Machine-learning estimates (not simulated directly)

Sc4Pt3Ge16 (P4/mmm) by ML-r²SCAN -> predicted bandgap energy 0.00 eV
Co1 Mo3 P4 (P-6m2, #187) by ML-r2SCAN+rVV10 -> predicted bandgap energy 0.00 eV
Sr2CuO2F (R-3m) by ML-r²SCAN -> predicted bandgap energy 2.85 eV
Fe2 Mg1 Nd2 (Immm, #71) by ML-r²SCAN (remark: 4f levels left out) -> predicted bandgap energy 0.00 eV
Ni6SnGe (P4/mmm) by ML-r²SCAN -> predicted bandgap energy 0.00 eV
Ga2 Ir1 Mg2 Ni1 (Ibam, #72) by ML-r²SCAN -> predicted bandgap energy 0.00 eV
Cd1 Co2 Nb1 P3 (Amm2, #38) by ML-r2SCAN+rVV10 -> predicted bandgap energy 0.00 eV
Lu1 O6 Sn1 Y1 (P312, #149) by ML-r²SCAN -> predicted bandgap energy 2.89 eV